# Learned estimates of DFT results for real and hypothetical materials (not calculations)

crystal & symmetry & system & functional & surface energy γ [J/m²] \\
\hline
La6Mg23Si & Fm-3m & (311) surface & ML-r2SCAN meta-GGA & 0.91 \\